orthorhombic V2Be2LiRbO8 (Imm2) was studied in ML-r²SCAN, where its CBM effective mass equals 7.3 mₑ.
trigonal PdP2O6 (P-31m) (temp. 300 K) was studied in ML-r²SCAN, where its lattice thermal conductivity without isotope scattering equals 28.5 W m⁻¹ K⁻¹.
Within ML-r²SCAN, ReO3 in contact with AlGaSb2(110) is found to have an interfacial energy of -3.07 J m-2.
Within ML-r²SCAN, VTa (P4/nmm) is found to have a bulk modulus B_0 of 173 GPa.
the cubic ScAl3(110)/monoclinic Pt5Se4(001) interface was studied in ML-r2SCAN+rVV10 (remark: this method failed a lab check), where its ideal work of separation (W_sep) equals 2.22 J m-2.
Within ML-r²SCAN, AuBi/a-HfO2 (remark: a learned potential made the glass; this method failed a lab check) is found to have an effective gate work function φ_m,eff of 4.34 eV.
Within ML-r²SCAN, amorphous hafnium aluminum zirconium tantalum oxide (Al/(Hf+Al+Zr+Ta) = 0.17, Zr/(Hf+Al+Zr+Ta) = 0.13, Ta/(Hf+Al+Zr+Ta) = 0.09) (remark: a learned potential made the glass) is found to have a low-frequency dielectric constant of 18.3.
Within ML-r²SCAN, amorphous Si81Al17Y2 oxynitride with 23% N (remark: a learned potential made the glass) is found to have a form. energy of -2.45 eV atom⁻¹.